All values below are estimates from a machine-learned model of what the named method would give, not calculations or measurements. Some random noise has been added.

Question: For an interface between VIr$_3$ and Si(111) containing a single Na interstitial (remark: an idealized interface), what is the segregation energy per dopant atom in ML-r²SCAN? Answer: -2.0 eV.
Within the ML-r²SCAN approximation, the best-site segregation energy for Co at an interstitial site at the V$_2$Ga$_5$/SiGe(001) interface (remark: an idealized interface) takes the value about -2.0 eV.
What does ML-r²SCAN give for the dopant segregation energy of the TiAl$_2$/Si(001) heterointerface hosting the N_i defect (remark: an idealized interface)? -2.8 eV.
ML-r²SCAN bulk-to-interface segregation energy for the amorphous In$_{0.9}$P$_{0.1}$O$_{1.6}$/Si(001) heterointerface hosting Sn occupying one Si site (remark: an idealized interface; a learned potential made the glass): about -0.01 eV.
